Cr2Mn3Pt (R-3m) by ML-r²SCAN => plasma frequency ωp 2.97 eV
orthorhombic Ge2 O1 Ta8 Te7 (Amm2) by ML-r2SCAN, from the Fermi surface => ⟨ħω_p⟩ 1.30 eV